Surrogate-model predictions

- TiO2 (P42/mnm), Ni migration by the vacancy mechanism, rutile, on Ti's site, paired with a vacancy of Ti, charge -2: ML-HSE06 hybrid DFT migration barrier 2.01 eV
- monoclinic ordered Hf$_{0.5}$Zr$_{0.5}$O$_{2}$ (Pc), Mg-Si pair (Mg$_{\mathrm{Zr}}$–Si$_{\mathrm{Hf}}$), compositionally ordered alloy: ML-predicted HSE06 hybrid DFT association energy (energy released on pairing) for Fermi level at the host's own trapped hole's level 0.74 eV
- alpha-quartz SiO2 (P3221), B on Si's site next to Hf on Si's site: ML-predicted HSE06 hybrid DFT association energy (energy released on pairing) for (B$_{\mathrm{Si}}$–Hf$_{\mathrm{Si}}$)$^{×}$ formed from B$_{\mathrm{Si}}^{×}$ + Hf$_{\mathrm{Si}}^{×}$ 0.52 eV
- orthorhombic hafnium oxide (HfO$_{2}$) (Pca2$_{1}$), Ta-Mn pair (Ta$_{\mathrm{Hf}}$–Mn$_{\mathrm{i}}$): ML-estimated HSE06 hybrid DFT association energy (energy released on pairing) for (Ta$_{\mathrm{Hf}}$–Mn$_{\mathrm{i}}$)′′′′′′′′ formed from Ta$_{\mathrm{Hf}}$′′′′′ + Mn$_{\mathrm{i}}$′′′ -0.3 eV